Learned estimates of DFT results for real and hypothetical materials (not first-principles results):

When amorphous SiTaLaOxNy (Si:Ta:La = 47:46:7, O:N = 81:19) is calculated with an ML model of a learned potential, the specific mass is 5.1 g/cm^3.

When the (11-1) surface of Be6In2GaTe12Au3 [P-1] is calculated with ML-r2SCAN+rVV10, the ionization potential is 5.3 eV.

When BaDy6MgMo2O17 [No. 119] is calculated with ML-DFT-r2SCAN, the static ε_r is 19.

We ran ML-DFT-r2SCAN on BaSr4H2C6 [No. 12] and found that its optical dielectric constant is 5.6.

When Zr3B2P2 [No. 194] is calculated with ML-DFT-r2SCAN, the estimated band gap is 0.0 eV.

When the tetragonal TiAl3 (001)/orthorhombic SrRuO3 (010) interface is calculated with ML-r2SCAN+rVV10 (remark: this method failed a lab check), the work of separation is 5.2 J m⁻².

We ran ML-r2SCAN+rVV10 with HSE06 band edges on monolayer ZrSe2 on TiTe2 (remark: this method failed a lab check) and found that its Schottky barrier Φ_n is 0.3 eV.

We ran ML-DD-RSH-CAM on a S monovacancy (VS) in CaYAgS3 [No. 12] (remark: further charges may be stable) and found that its (0/-1) CTL above the VBM is 2.1 eV.

We ran ML-DFT-HSE06 on a (110) slab of BiCrWO6 [No. 102] (from the bulk band edges) and found that its ionization potential is 6.7 eV.

When Sr2Zn4Mn2As2Se5 [I-4m2] is calculated with ML-r2SCAN+rVV10, the compression modulus is 57 GPa.

When TiRu3Be8 [No. 167] is calculated with ML-DFT-r2SCAN, the plasma frequency is 3.5 eV.

We ran ML-DFT-r2SCAN on Sc6YbRh5 [Immm] and found that its E_f is -0.9 eV per atom.

When Na3AlP3O9N [No. 198] is calculated with ML-DFT-r2SCAN, the compression modulus is 69 GPa.

We ran ML-DFT-r2SCAN on Bi2GaPO7 [No. 83] and found that its G-modulus is 49 GPa.

When amorphous Ga12As6Se63S19 is calculated with ML-r2SCAN+D3 (remark: a learned potential made the glass), the formation energy per atom (ΔE_f) is -0.1 eV per atom.

We ran ML-DFT-r2SCAN on a (100) slab of Zn8Ge [No. 139] and found that its surface energy γ is 0.6 J m⁻².

We ran ML-DD-RSH-CAM on Al substituting for Zn (AlZn) in CaZn2As2 [No. 164] (remark: further charges may be stable) and found that its (+1/0) CTL above the VBM is 1.3 eV.

We ran ML-DFT-r2SCAN on a (110) slab of V2NiCu [No. 123] and found that its surface energy γ is 2.4 J m⁻².

We ran ML-DFT-PBEsol on La2Cu3Sn [No. 69] and found that its intrinsic resistivity at 300 K is 79 micro-ohm cm.

When monolayer MoSSe (S side down) on AuAl2(111) is calculated with ML-r2SCAN+rVV10, the unrelaxed work of adhesion is 0.8 J m⁻².

When N substituting for O (NO) in lithium hexatitanate (Li2Ti6O13) [No. 12] is calculated with ML-r2SCAN with HSE06 band edges (remark: further charges may be stable), the (+1/0) CTL above the VBM is 1.4 eV.

When Ge substituting for Zn (GeZn) in La6TaZn2Te6N5 [No. 87] is calculated with ML-r2SCAN with HSE06 band edges (remark: further charges may be stable), the (0/-1) CTL above the VBM is 1.3 eV.

We ran ML-r2SCAN+rVV10 on ordered Sr0.5Ca0.5N [No. 189] and found that its hole eff. mass is 1.5 m_0.

When amorphous As87La13 oxide is calculated with an ML model of a learned potential, the specific mass is 3.9 g/cm^3.

When In0.3125Al0.3125Ga0.375As0.5Sb0.5/Al0.0625Ga0.9375Sb on InAs(001) is calculated with ML-HSE06+SOC (remark: this method failed a lab check), the valence-band edge of In0.3125Al0.3125Ga0.375As0.5Sb0.5 above that of Al0.0625Ga0.9375Sb is -0.3 eV.

When a (110) slab of Rb2Hf(AsO4)2 [No. 14] is calculated with ML-r2SCAN+rVV10, the surface energy γ is 0.7 J m⁻².

We ran ML-r2SCAN+rVV10 on Cmcm Al2TiO5(010) on P63/mcm Sc5Ge3(0001) (remark: this method failed a lab check) and found that its work of separation is 2.2 J m⁻².

When the pyrochlore Ca2Ta2O7 (110)/cubic YPt3 (100) interface is calculated with ML-r2SCAN+rVV10 (remark: this method failed a lab check), the work of separation is 1.5 J m⁻².

We ran ML-r2SCAN with hybrid band edges on GaN covered by P0.6Nb0.4O1.9 (remark: a learned potential made the glass; this method failed a lab check) and found that its conduction band offset (CBO, P0.6Nb0.4O1.9 minus GaN) is 1.9 eV.

When a neutral O monovacancy (VO) in LaMg2TaO6 [No. 4] (O-rich chemical potentials) is calculated with ML-DFT-r2SCAN, the defect formation enthalpy ΔH_f is 6.8 eV.

We ran ML-DFT-r2SCAN on Ti5CoPbN3 [Pn-3m] and found that its α_V/3 at 300 K is 8 ppm/°C.

When a (001) slab of rubidium selenide (Rb2Se) [No. 62] is calculated with an ML model of the study of adsorption in HSE06+D4 (starting from r2SCAN+rVV10's structures), the energy of adsorption of sulfur from D4-corrected HSE06 is -0.5 eV.